Machine-learned estimates follow: all values approximate what the named method would give, and none is a calculation or measurement. Some random noise has been added.

In the ML-HSE06 description of a defect pair of Ni at an interstitial site and Re incorporated on the Al sublattice in AlN, the pairing energy (neutral pair from neutral constituents, > 0 is attractive) is 1.95 eV.
Question: For a vacancy of Mo next to Na on Mo's site in 2H-MoS2 (P63/mmc), what is the binding energy (positive if they attract) (between neutral defects) in ML-HSE06? Answer: 0.77 eV.
When a nitrogen–fluorine defect pair (N_O–F_i) in ordered Hf0.5Zr0.5O2 (Pc, long-range-ordered alloy) is treated with ML-HSE06, the binding energy (positive if they attract) (between neutral defects) is about 0.7 eV.
For the H–Zn complex (H_{i}–Zn_{Al}) in AlAs, we find the ML-HSE06 binding energy (positive if they attract) (between neutral defects) to be 2.61 eV.
For a complex of an iron interstitial and fluorine on the arsenic site in B3 aluminium arsenide, ML-HSE06 gives the binding energy of the complex (energy released on pairing) for neutral pair from neutral constituents as 1.6 eV.
The short answer is that the ML-HSE06 binding energy (positive if they attract) (between neutral defects) for interstitial Hf next to interstitial Ta in zinc-blende ZnS (F-43m) is 2.7 eV.
For interstitial B next to interstitial Cr in monoclinic HfO2, the binding energy of the complex (energy released on pairing) for neutral pair from neutral constituents expected from ML-HSE06 is about 0.99 eV.
Within the ML-HSE06 approximation, the binding energy (positive if they attract) (between neutral defects) for an Al–Si defect pair (Al(i)–Si(O)) in cubic Cu2O (Pn-3m) takes the value 1.70 eV.
Q: What is the ML-HSE06 pairing energy (neutral defects, positive if bound) for the C-Mo pair (C_S–Mo_i) in zinc-blende ZnS? A: 5.2 eV.
Q: What is the ML-HSE06 binding energy (positive if they attract) (between neutral defects) for a hafnium vacancy neighboring the chromium interstitial in m-HfO2? A: 10.6 eV.
